Surrogate-model predictions

a film of F4̄3m GaP(111)B on F4̄3m GaAs(111)B was studied in surrogate r2SCAN+rVV10, where its interface separation energy equals 1.92 J m⁻².
a film of Fm3̄m VN(100) on R3̄m Ca₂AsI(101̄4) was studied in surrogate r2SCAN+rVV10 (remark: this method failed a lab check: work of separation), where its interface separation energy equals 0.85 J m⁻².
Within surrogate r2SCAN+rVV10, Cmmm CdUO4(010) on I23 Bi12SiO20(100) is found to have an interface separation energy of 0.65 J m⁻².
Within surrogate r2SCAN+rVV10, K(110) deposited on HfO₂(101) (tetragonal zirconia type) (remark: this method failed a lab check: a work of adhesion's change between two substrates) is found to have a work of interfacial separation per unit area of 0.67 J m⁻².